Estimated by a model fitted to DFT

[ML-predicted r2SCAN+rVV10] NbAs(001)/NaMgF3(101) junction (remark: this method failed a lab check: work of separation): interfacial work of separation = 1 J m⁻²
[ML-predicted r2SCAN+rVV10] Cu(111)/LaInO3(010) interface (remark: this method failed a lab check: a work of adhesion's change between two substrates): interfacial work of separation = 2 J m⁻²